These calculated values have been blurred a little, so none is exact

Within approximate HSE06, Lu on Hf's site next to Ti on Hf's site in monoclinic HfO2 (P21/c) is found to have an association energy ((Lu_Hf–Ti_Hf)^1+ formed from Lu_Hf^0 + Ti_Hf^1+, isolated defects minus complex) of -0.21 eV.

Within approximate r2SCAN, diffusion of aluminum-site scandium via aluminum vacancies in θ-alumina (C2/m, No. 12) (q = -3) is found to have a migration energy barrier along the [0 1 0] direction of 2.54 eV.

A Ti_Si-Be_Si pair in 4H-silicon carbide was studied in approximate HSE06, where its trap level Et − Ev (0/1-) equals 0.59 eV.